Estimates for ideal, clean interfaces

Q: What does surrogate r2SCAN+rVV10 give for ScAl3(111) deposited on Ag2SO4(001) (remark: this method failed a lab check: work of separation)?
A: The ideal work of separation (W_sep) is 1.94 J m⁻².